Au(001) coating on Ta3N5(011) (pseudobrookite type); ML-r2SCAN+rVV10; vertical distance across the interface 1.44 Å
Nb4CrRh5 (space group P4/mmm); ML-r²SCAN; V/N 15.3 Å^3/atom
Ca2LuNbO6 (space group Fm-3m); ML-r²SCAN; density-of-states mass m_d* for holes 4.3 m_e
BaPtAuGa (space group R3m); ML-r²SCAN; density of states at the Fermi energy 0.461 per eV per atom
CuFeSc4Se4S4 (space group F-43m); ML-r²SCAN; elastic constant C11 107 GPa
Sr3Sb2O (space group Cmcm); ML-r2SCAN+rVV10; resistivity–mean free path product (ρλ) 32.3 ×10⁻¹⁶ Ω m²
SrRh2Zn2Ge (space group P4/mmm); ML-r²SCAN; unscreened free-electron (Drude) plasma energy 3.37 eV
YCoB (space group P4/nmm); ML-r2SCAN+rVV10; Poisson ratio (ν) 0.211